A fitted model's guesses for real and hypothetical materials:

## Mg3CdHg4H16 in Ima2
ML-GW (G₀W₀@HSE06) results
predicted energy band gap: 3.29 eV

## YInN2 in Pmc2_1, orthorhombic, (0 1 0) face
ML-r2SCAN results
surface energy σ: 1.33 J/m^2

## Ca2MnSe3 in I4/mcm, tetragonal
ML-HSE06 results
predicted energy band gap: 2.64 eV

## InGa2Ge3 in Ama2, orthorhombic
ML-r2SCAN results
heat of formation: 0.02 eV atom⁻¹

## monolayer gallium selenide on a vanadium(110) electrode
ML-r²SCAN+rVV10 with HSE06 band edges results
remark: this method failed a lab check
Schottky barrier Φn: 1.46 eV

## ScC6N9 in Cmcm, orthorhombic, (0 1 0) face
ML-r2SCAN results
valence band maximum below the vacuum level: 7.13 eV

## junction between cadmium sulfide and GaSb0.75As0.25, (001) orientation, at the in-plane lattice constant of In0.875Al0.125As
ML-HSE06+SOC results
remark: this method failed a lab check
valence band offset of the first layer with respect to the second layer: -1.77 eV

## AcCuO2 in Immm
ML-r²SCAN+U and HSE06 results
total (electronic + ionic) dielectric constant: 12.4